Values estimated by a neural network for real and hypothetical materials.

[ML-r2SCANh] triclinic Y36CrW5O72 (space group P-1) (remark: without LO-TO splitting): maximum zone-center phonon frequency (no LO-TO splitting) = 794 cm-1
[ML-r2SCAN+rVV10] orthorhombic K6PoS4 (space group Aem2) (remark: without LO-TO splitting): maximum zone-center phonon frequency (no LO-TO splitting) = 280 cm-1